Surrogate-model predictions

## monoclinic HfO2, O vacancy beside a Hf_O substitution
estimated HSE06 results
binding energy, neutral complex from neutral partners: 1.48 eV

## wurtzite AlN [P63mc], complex of B replacing an Al atom and a Re_Al substitution
ML-estimated HSE06 results
energy released by the reaction B_Al(0) + Re_Al(+1) → B_Al–Re_Al(+1): 0.3 eV

## bulk 2H-MoS2, Be_i interstitial next to a Cu_i interstitial
ML-estimated HSE06 results
remark: shallow levels aren't counted
energy of the +1/0 transition below the conduction band bottom: 0.21 eV

## bixbyite In2O3 [Ia-3], Sb substituting for In with an extra H atom between lattice sites as its nearest neighbour
ML-estimated HSE06 results
binding energy (attraction positive) for Sb_In(+2) + H_i(+1) → Sb_In–H_i(+3): -0.65 eV

## hexagonal GaN, C on Ga's site next to W on Ga's site
ML-predicted HSE06 results
remark: shallow levels aren't counted
+1/0 charge-state transition energy above the VBM: 2.94 eV

## CuAu-I ordered InGaAs2, nearest-neighbor pair of a K interstitial and a vacancy on the Ga site, an ordered alloy
ML-HSE06 results
binding energy when E_F lies at the conduction band's bottom: 1.42 eV

## WS2, interstitial Ga atom, q = -1, bulk 2H
ML-predicted r2SCAN results
migration barrier: 1.22 eV

## Si-I, interstitial Cu as a nearest neighbour of interstitial K
ML-predicted HSE06 results
remark: shallow levels aren't counted
+2/+1 level, VBM-referenced: 0.64 eV